Properties predicted by machine learning for known or invented materials (not simulated directly).

Formula	Symmetry	Theory	Result
C19H16ClNO	P-1	ML-r2SCAN+rVV10 shifted to the HSE06 gap	direct-transition absorption coefficient α(589 nm) 0.0 per μm
nickel tungsten oxide	Pnma	ML-DFT (r2SCAN)	cohesion energy 5.88 eV per atom
Sc6Ru5Pt intermetallic	Immm	ML-DFT (r2SCAN)	imaginary part of the interband dielectric function at 0.5 eV 42.9
Mn4PtRh3BaCs	Pm	ML-r2SCAN+rVV10	V/N 22.3 Å3/atom
RhPtAuZr intermetallic	F-43m	ML-DFT (r2SCAN)	bulk modulus of elasticity 193 GPa
Pd7Ni7In7Zn9Mg2Sr	P4mm	ML-DFT (r2SCAN)	reflectance (λ = 550 nm) 56.1 %
Co4CuGa intermetallic	Cmmm	ML-DFT (r2SCAN)	elastic tensor component C66 115.8 GPa
NpGe3H12	P63cm	ML-DFT (r2SCAN)	effective hole mass for density of states calculations 11.1 m_e